{"formula": "InGaP2(100) [zincblende (110)]/monoclinic Ga2O3(100) interface", "xc": "ML-r²SCAN+rVV10", "remark": "this method failed a lab check", "interfacial work of separation [J/m²]": 0.49}
{"formula": "Zr6FeIn2", "sg": "P-62m", "xc": "ML-r²SCAN, quasi-harmonic to first order", "mean linear thermal expansion coefficient at 300 K from r2SCAN [ppm/°C]": 9.2}
{"formula": "TcOs3", "sg": "P63/mmc", "xc": "ML-r²SCAN", "predicted band-gap energy [eV]": 0.00}
{"formula": "Fr3PdH5", "sg": "P4/mbm", "xc": "ML-r²SCAN", "ε∞ (r2SCAN)": 3.48}
{"formula": "VRh3/ZnSe(001)", "xc": "ML-r²SCAN with HSE06 band edges", "remark": "this method failed a lab check", "n-type Schottky barrier height [eV]": 1.33}
{"formula": "amorphous Hf49Ti29Cu22 oxide", "xc": "ML-r²SCAN+rVV10", "remark": "a learned potential made the glass", "energy of formation [eV atom⁻¹]": -3.23}
{"formula": "TiSnO4", "sg": "P2/c", "case": "(110) surface", "xc": "ML-r²SCAN", "ionisation energy [eV]": 7.82}
{"formula": "43La2O3–32.5Bi2O3–24.6SrO glass (mol%)", "xc": "ML-r²SCAN with HSE06's shift", "remark": "a learned potential made the glass; this method failed a lab check", "predicted optical band gap Eg from the Tauc plot [eV]": 3.34}
{"formula": "Ti", "sg": "P63/mmc", "case": "Cr at infinite dilution", "xc": "ML-r²SCAN", "solution energy relative to the elemental solute [eV]": 0.58}
{"formula": "β-AlInxGa1−xO3 (x = 0.5)/β-AlxIn1−xGaO3 (x = 0.5) heterojunction (substrate: β-Al0.25Ga1.75O3(010))", "xc": "an ML model of a dielectric-dependent hybrid+SOC", "remark": "this method failed a lab check", "conduction band step from β-AlIn0.5Ga0.5O3 to β-Al0.5In0.5GaO3 [eV]": -0.14}
{"formula": "InAl2As3", "sg": "P-4m2", "xc": "ML-r²SCAN", "predicted band-gap energy [eV]": 1.60}
{"formula": "La2CdNiO6", "sg": "C2/m", "xc": "ML-r²SCAN+U", "remark": "without LO-TO splitting", "highest phonon wavenumber at q = 0 (without LO–TO splitting) [cm^-1]": 641}
{"formula": "ThSe2(100)/MoSe2(0001) interface", "xc": "ML-r²SCAN+rVV10", "remark": "this method failed a lab check", "interfacial work of separation [J/m²]": 0.22}
{"formula": "Gd3AlBi2O9", "sg": "P1", "xc": "ML-HSE06", "high-frequency relative permittivity": 4.23}
{"formula": "YCoGa5", "sg": "P4/mmm", "xc": "ML-r²SCAN", "formation energy [eV atom⁻¹]": -0.45}
{"formula": "Ba6Ca2SeS7", "sg": "Iba2", "xc": "ML-r²SCANh", "high-frequency relative permittivity": 4.43}